ML estimates for possibly hypothetical materials

Calculations on the gadolinium scandium oxide Gd7ScO12 in I2_12_12_1 with ML-r²SCAN and HSE06 yield a low-frequency dielectric constant of 14.2.
Calculations on K2B4O7 in P-1 with ML-r²SCAN yield a low-frequency dielectric constant of 5.31.
Calculations on TlBrO4 in I4_1/a with ML-r²SCAN yield a low-frequency dielectric constant of 13.5.
With ML-r²SCAN and r²SCAN+rVV10, we obtain for Na2Mg(TeO3)2·2H2O in P-1 a low-frequency dielectric constant of 7.0.
With ML-PBE0, we obtain for Sc2Co2GeO8 in P-1 a low-frequency dielectric constant of 15.2.
Calculations on the nickel scandium oxide NiSc2O4 in Cmc2_1 with ML-r²SCAN yield a low-frequency dielectric constant of 16.0.
With ML-r²SCAN and HSE06, we obtain for V3Ga12Co2As5F18 in P2_12_12 a low-frequency dielectric constant of 13.3.
With ML-r²SCAN, we obtain for the sodium lithium rhenium oxide Na4LiReO6 in C2/m a low-frequency dielectric constant of 14.9.
With ML-r²SCAN+U, with PBEsol+U's ε∞, we obtain for Rb5Mn3Sb2Se5O5 in Pmm2 a low-frequency dielectric constant of 10.4.
With ML-r²SCANh, we obtain for InTaO3 in R3m a low-frequency dielectric constant of 75.
Calculations on Pr2MgAl4HfO12 in Pm with ML-HSE yield a low-frequency dielectric constant of 19.5.
With ML-r²SCAN, we obtain for BaPF in P222_1 a low-frequency dielectric constant of 12.9.
Calculations on the bismuth gold telluride BiAuTe2 in Pnma with ML-r²SCAN yield a low-frequency dielectric constant of 33.8.
Calculations on the yttrium vanadium oxide YV3O9 in C2/c with ML-r²SCAN yield a low-frequency dielectric constant of 8.4.
Calculations on BaNdNiTaO6 in Pc with ML-r²SCAN+U, with HSE06's ε∞ yield a low-frequency dielectric constant of 21.8.
With ML-r²SCAN and r²SCAN+rVV10, we obtain for Ge2TeSe6 in C2/m a low-frequency dielectric constant of 38.9.